- Be on top of β-Ga2O3(100): ML-r2SCAN with HSE06 band edges (remark: this method failed a lab check) n-type Schottky barrier height -0.2 eV
- Mn3 Pd2 Pu1 (Cmmm): ML-r2SCAN, quasi-harmonic to first order αV/3 at 300 K (r2SCAN) 15 ppm/°C
- junction between AgTaO3 and CaHfO3, (001) orientation, at the in-plane lattice constant of Ba0.5Ca0.5Hf0.75Ge0.25O3: an ML model of a dielectric-dependent hybrid + SOC (remark: this method failed a lab check) CBM of CaHfO3 relative to AgTaO3 2.5 eV
- Nd1 O6 Sc2 Y1 (P4_2/nmc): ML-r²SCAN effective mass of a hole (m*h) 1.8 m₀
- cesium hexabromoselenate (Cs2SeBr6) (I4/m): ML-r2SCAN+rVV10 effective mass of a hole (m*h) 1.9 m₀
- NaLi3Y4Sn8O24 (P21/c), (130) surface, from the bulk band edges: ML-r²SCAN E_vac − E_VBM 6.8 eV
- Cu1 F6 Mn2 (C2/m): ML-r2SCAN+U+rVV10 and HSE06 ε∞ 2.4
- Pt3Sn(111) on Ga2O3(0001) (corundum structure): ML-r2SCAN+rVV10 with HSE06 band edges n-type Schottky barrier height 2.1 eV
- junction between InP0.5625As0.4375 and Al0.4375In0.5625As, (001) orientation, at the in-plane lattice constant of In0.75Al0.25As: ML-HSE06 + SOC (remark: this method failed a lab check) VBM of InAs0.4375P0.5625 relative to In0.5625Al0.4375As 0.0 eV
- Pd4S(110)/TiAlN2(110) [rock salt (100)] junction: ML-r2SCAN+rVV10 (remark: this method failed a lab check) work of separation 2.8 J/m2
- BaSr4Au2O8 (I4/mmm), N on O's site: ML-DD-RSH-CAM (remark: further charges may be stable) charge-state transition level (0/+1) referenced to the VBM 2.1 eV
- chlorine trifluoride (ClF3) (P2_1/c): ML-r²SCAN ε∞ 2.6
- MnTa–a-Al2O3 interface: ML-r²SCAN (remark: a learned potential made the glass; this method failed a lab check) Φm,eff 3.9 eV
- TiPdPb (P31m): ML-r²SCAN (remark: without LO-TO splitting) top zone-centre optical mode 206 cm^-1
- MgRh6GeBi3 (P-6m2): ML-r²SCAN bulk modulus 153 GPa
- amorphous AlAsSe (atomic ratio Al:As:Se = 12:10:78): ML-r2SCAN+rVV10 (remark: a learned potential made the glass) formation energy -0.2 eV atom⁻¹
- junction between In0.5625Ga0.4375As0.125P0.875 and Cd0.125Zn0.875Se, (001) orientation, at the in-plane lattice constant of In0.3125Ga0.6875As: ML-HSE06 + SOC (remark: this method failed a lab check) CBM of Zn0.875Cd0.125Se relative to In0.5625Ga0.4375As0.125P0.875 0.1 eV
- Cu6 Fe5 Mo1 (Immm): ML-r²SCAN plasma energy 3.7 eV
- Al1 In4 W5 (R-3m): ML-r²SCAN formation energy per atom 0.2 eV atom⁻¹
- amorphous Mo84La8In8 oxide: ML-r2SCAN+rVV10 (remark: a learned potential made the glass) formation energy -2.4 eV atom⁻¹
- junction between BaSnO3 and Pb0.5Ca0.5ZrO3, (001) orientation, at the in-plane lattice constant of LaIn0.5Lu0.5O3: an ML model of a dielectric-dependent hybrid + SOC (remark: this method failed a lab check) CBM of Ca0.5Pb0.5ZrO3 relative to BaSnO3 2.7 eV
- Mo3Ge on top of InP(100): ML-r²SCAN specific interface energy γi 0.9 J/m2
- BWO (Bi2WO6) (P4_2/mnm): ML-r2SCAN+U average linear thermal expansion coefficient at 300 K 7 ppm/°C
- fergusonite erbium niobate, Nb-on-Er antisite defect, under the most favorable growth conditions for the defect: ML-r2SCAN with HSE06 band edges (remark: further charges may be stable) formation energy for EF in the middle of the band gap -0.7 eV
- N3 Os1 Tc5(11-20) slab (R3m): ML-r²SCAN electron work function 4.7 eV
- Ag1 As1 Ga2 Se2 (I-4m2), F atom occupying a Se lattice site, under the most favorable growth conditions for the defect: ML-r2SCAN+rVV10 with HSE06 band edges (remark: further charges may be stable) formation energy for EF in the middle of the band gap 1.4 eV
- Fe1 La1 O6 Rb1 W1 (P2_1), pair of La_Rb and Rb_La antisite defects, charge: 0: ML-r2SCAN+U close anti-site pair energy 0.8 eV
- HfGe2(001)/Si(100) junction: ML-r2SCAN+rVV10 (remark: this method failed a lab check) work of separation 1.9 J/m2
- 4H-SiC covered by a-Zr0.8Si0.2O1.71N0.19: ML-r2SCAN with hybrid band edges (remark: a learned potential made the glass; this method failed a lab check) conduction band offset (CBO, barrier for electrons) 0.5 eV
- Cl1 Ge6 H2 Li2 N9 (P1): ML-HSE06 estimated bandgap 4.2 eV
- amorphous Si79B19Zr2 oxynitride with 59% N: ML-r2SCAN with HSE06's shift (remark: a learned potential made the glass; this method failed a lab check) estimated Tauc gap energy ET 4.2 eV
- junction between Ba0.5Sr0.5Sn0.5Ti0.5O3 and KNbO3, (001) orientation, at the in-plane lattice constant of BaTi0.5Ge0.5O3: an ML model of a dielectric-dependent hybrid + SOC (remark: this method failed a lab check) VBM of Ba0.5Sr0.5Sn0.5Ti0.5O3 relative to KNbO3 -0.3 eV